Estimated by a model fitted to DFT

[ML-HSE06] tetragonal SrTiO3, Mg replacing a Sr atom next to an extra, interstitial Fe atom (remark: shallow levels aren't counted): transition level above valence band (+3/+2) = 1.24 eV
[ML-predicted HSE06] MgO (space group Fm-3m), empty Mg lattice site directly beside a vacancy left by a missing Mg atom (remark: shallow levels aren't counted): transition level for +1/0 relative to the VBM = 0.08 eV
[ML-HSE06] bulk 2H-WSe2, Ba on the W site paired with Na on the W site: defect-pair binding energy for Ba_W(+1) + Na_W(0) → Ba_W–Na_W(+1) = 2.48 eV
[ML-predicted HSE06] bulk 2H-MoS2, complex of Ge in place of one Mo atom and K substituting for Mo: binding energy (attraction positive) for Ge_Mo(-1) + K_Mo(-2) → Ge_Mo–K_Mo(-3) = 0.3 eV
[ML-HSE06] SiC (space group P63mc), S_C–V_C pair with charge -1, 4H: hopping barrier for long-range diffusion = 3.75 eV
[estimated HSE06] ZnTe (space group F-43m), nearest-neighbour pair of the F-on-Te substitution and a single K interstitial (remark: shallow levels aren't counted): location of ε(+2/0) above the valence band edge = 1.16 eV
[surrogate HSE06] monoclinic Ga2O3, Mo on Ga's site next to Zn on Ga's site (remark: shallow levels aren't counted): energy of the +1/0 transition below the conduction band bottom = 1.7 eV
[ML-HSE06] diamond (C), Cl interstitial next to a H_i interstitial: binding energy at E_F = mid-gap = 2.73 eV
[estimated HSE06] m-HfO2, Be at a Hf site next to a Li atom at an interstitial site: pair binding energy at total charge -1 = 1.81 eV
[surrogate HSE06] BN (space group F-43m), Al on B's site next to La on B's site (remark: shallow levels aren't counted): transition level above valence band (+2/+1) = 0.26 eV
[ML-estimated HSE06] β-Si3N4, nearest-neighbour configuration of In occupying one Si site and substitutional P on the N site (remark: shallow levels aren't counted): energy of the -1/-3 transition above the valence band top = 5.64 eV
[ML-estimated HSE06] α-quartz GeO2, vacancy on the O sublattice next to Ti occupying one Ge site (remark: shallow levels aren't counted): transition level above valence band (+2/0) = 2.98 eV
[estimated r2SCAN] LiTaO3 (space group R3c), migration of interstitial Bi, rhombohedral, charge +5: migration energy = 3.7 eV
[estimated HSE06] cubic BAs, 1NN complex of substitutional Cl on the As site with the F_i defect: equilibrium binding energy at the valence band's top = 1.07 eV
[surrogate r2SCAN] In2O3, Ta interstitial in charge state +3, bixbyite: diffusion barrier = 1.77 eV
[surrogate HSE06] m-ZrO2, vacancy of O next to a vacancy of Zr (remark: shallow levels aren't counted): 0/-2 thermodynamic level (from VBM) = 1.61 eV
[estimated r2SCAN] zinc-blende ZnSe, 0 state of Mo(Zn) diffusing via V(Zn): activation energy for migration = 1.81 eV
[ML-estimated HSE06] α-quartz SiO2 (space group P3221), nearest-neighbour pair of an interstitial Cu atom and Cu at an interstitial site: pair binding energy at total charge -2 = 0.05 eV
[ML-HSE06] wurtzite AlN, Cl substituting for N paired with Zr on the Al site: binding energy with pair and constituents neutral = 1.35 eV
[ML-estimated r2SCAN] Ge (space group Fd-3m), interstitial Co atom in the +3 charge state, diamond-cubic: migration barrier = 0.7 eV
[ML-predicted DFT-HSE06] anatase TiO2 (space group I41/amd), Al on Ti's site next to interstitial vanadium (V, which isn't a vacancy): Eb (energy released on pairing) for Al(Ti)′ + vanadium(i)^× -> (Al(Ti)-vanadium(i))′ = 0.24 eV
[ML-estimated HSE06] InGaAs2 (space group P-4m2), Lu interstitial, q = +3, ordered zinc-blende: energy barrier for diffusion (excluding formation) = 1.44 eV
[surrogate HSE06] hexagonal La2O3 (space group P-3m1), Ta_La-Zr_La complex (remark: shallow levels aren't counted): +3/+1 level below the conduction band minimum = 0.93 eV
[ML-predicted HSE06] zircon, ZrSiO4, Be on Si's site next to Mg on Si's site (remark: shallow levels aren't counted): energy of the -3/-4 transition above the valence band top = 2.82 eV
[ML-predicted HSE06] ZB InP, complex of Nb in place of one In atom and an O_P substitution (remark: shallow levels aren't counted): thermodynamic charge transition level (+2/+1) from the valence band = 0.45 eV
[ML-estimated HSE06] Hf0.5Zr0.5O2 in hafnia's polar orthorhombic form, with Hf and Zr in alternate (001) planes, nearest-neighbor pair of a selenium atom occupying an oxygen site and silver at a zirconium site: binding energy associated with Ag_Zr(-1) + Se_O(+4) → Ag_Zr–Se_O(+3) = 3.35 eV
[ML-estimated HSE06] bixbyite Y2O3, nearest-neighbor pair of a Zr atom occupying an Y site and substitutional S on the O sublattice: fixed-charge binding energy for S_O(0) + Zr_Y(+1) → S_O–Zr_Y(+1) = 0.34 eV
[estimated HSE06] alpha-SnO, complex of one Cr atom in an interstitial position and the V_O defect at nearest-neighbour separation: binding energy (positive if they attract) (v_O(0) + Cr_i(+1) → v_O–Cr_i(+1)) = 0.95 eV
[surrogate HSE06] zinc-blende SiGe, single As atom replacing Si immediately neighbouring Li at a site normally held by Ge, an ordered alloy: binding energy when E_F lies at the conduction band's bottom = 1.36 eV
[estimated HSE06] HfSiO4 (space group I41/amd), Cu on the Si site next to Re replacing a Si atom (remark: shallow levels aren't counted): transition level above valence band (+2/+1) = 1.35 eV
[ML-predicted HSE06] wurtzite GaN, Nb substituting for Ga and Be substituting for Ga on neighbouring sites: pair binding energy (Be_Ga(-1) + Nb_Ga(+1) → Be_Ga–Nb_Ga(0)) = 0.66 eV
[ML-HSE06] alpha-CaF2, substitutional Li on the Ca site in the first coordination shell of one Te atom in place of a host F atom: pair binding energy at total charge +3 = 3.43 eV